According to ML-r2SCAN meta-GGA, FeCu$_{2}$MoS$_{4}$ [P$\bar{4}$2m, no. 111] has an electron effective mass m* of 2.59 m₀.
At the ML-r2SCAN meta-GGA level, scheelite-type CaSeO$_{4}$ shows a hole mass of 5.8 m₀.
At the ML-r²SCAN+rVV10 level, Cs4Rb2Li3Ru3Cl18 [P21/c] shows an electron effective mass m* of 22.3 m₀.
According to ML-r²SCAN+rVV10, I4/mmm Y2BiO2(101) on F-43m AlAs(100) (remark: this method failed a lab check) has a work of separation (WoS) of 1.37 J/m².
According to ML-r²SCAN+rVV10, a Fm$\bar{3}$m HoAs(100)/Pca2$_{1}$ HfO$_{2}$(110) stack, fit 2 (remark: this method failed a lab check) has a work of separation (WoS) of 1.28 J/m².
According to an ML model of the study of adsorption in HSE06+D4 (starting from r²SCAN's structures), a (221)-oriented surface of Mg$_{3}$InN [Pm$\bar{3}$m, no. 221] has an energy of adsorption of OH from the D4-corrected HSE06 hybrid functional of -1.90 eV.
According to ML-r²SCAN+rVV10, the Ta(110)/Pd$_{2}$Si(0001) (Fe2P type) interface (remark: this method failed a lab check) has an interfacial cleavage energy of 3.89 J/m².
According to ML-r2SCAN meta-GGA, SmFeCo$_{3}$B [P6/mmm, no. 191] has a G of 64 GPa.
At the ML-r2SCAN meta-GGA level, Cu$_{2}$HfO$_{5}$ [P1, no. 1] shows an electron effective mass m* of 2.04 m₀.
At the ML-r2SCAN meta-GGA level, Sr$_{2}$SnSe$_{2}$S$_{2}$ [C2/m, no. 12] shows an isotopically pure average lattice thermal conductivity at 300 K (r2SCAN, BTE) of 1.31 W m⁻¹ K⁻¹.
At the ML-r2SCAN meta-GGA level, Pa2Mn9Sb3As2 [Cmcm] (remark: without LO-TO splitting) shows a highest phonon wavenumber at q = 0 (without LO–TO splitting) of 269 cm^-1.
At the ML-HSE06 hybrid DFT level, SrMg$_{7}$VO$_{9}$ [P$\bar{3}$1m, no. 162] shows an estimated energy gap of 2.60 eV.
At the ML-r2SCAN meta-GGA level, Cl in the W matrix (T = 750 K) shows a segregation free energy at grain boundaries (ΔF$_{seg}$) of -2.79 eV.
At the ML-r²SCAN+rVV10 with HSE06 band edges level, the In(101)/LiTaO$_{3}$(10$\bar{1}$0) (lithium niobate type) interface shows a Schottky barrier height for electrons of 1.00 eV.
At the ML model of the study of adsorption in HSE06+D4 (starting from r²SCAN's structures) level, a (110)-oriented surface of Co [Im$\bar{3}$m, no. 229] shows an oxygen adsorption energy E$_{ads}$ at the HSE06-D4 level of -0.32 eV.
According to ML-r²SCAN+rVV10, monolayer antimonene on Sc(0001) has an unrelaxed work of separation W$_{sep}$ of 3.53 J/m².
At the ML-r²SCAN+rVV10 level, a (010)-oriented surface of Ru$_{2}$InSb$_{5}$ [C2/m, no. 12] shows a work function φ of 4.54 eV.
According to ML-r2SCAN meta-GGA, RbNaTaOF$_{5}$ [Pna2$_{1}$, no. 33] has an estimated energy gap of 5.94 eV.
According to ML-r2SCAN meta-GGA, an isolated Sc impurity in Mo [Pm$\bar{3}$n, no. 223] has an enthalpy of solution from the pure element of 0.20 eV.
At the ML model of a dielectric-dependent hybrid + SOC level, the La$_{0.5}$Bi$_{0.5}$Ga$_{0.75}$Sc$_{0.25}$O$_{3}$/SrHfO$_{3}$ heterojunction, strained to AgNbO$_{3}$ (001) (remark: this method failed a lab check) shows a band offset VBM(La$_{0.5}$Bi$_{0.5}$Ga$_{0.75}$Sc$_{0.25}$O$_{3}$) − VBM(SrHfO$_{3}$) of 1.08 eV.
At the ML-r2SCAN meta-GGA level, a (021)-oriented surface of LiNd$_{2}$S$_{3}$ [C2/m, no. 12] shows an adsorption energy of CO calculated with the r²SCAN functional of -0.65 eV.
At the ML-HSE06 + SOC level, ZnS0.0625Te0.9375/ZnSe0.625Te0.375 on InAs0.8125P0.1875(110) (remark: this method failed a lab check) shows a band offset CBM(ZnSe$_{0.625}$Te$_{0.375}$) − CBM(ZnS$_{0.0625}$Te$_{0.9375}$) of -0.72 eV.
At the ML-r²SCAN+rVV10 level, C$_{9}$H$_{9}$Br$_{3}$ [P$\bar{1}$, no. 2] shows a hole mass of 3.8 m₀.
According to ML-r2SCAN meta-GGA, Hf$_{2}$SnP [P6$_{3}$/mmc, no. 194] has a formation enthalpy of -0.91 eV atom⁻¹.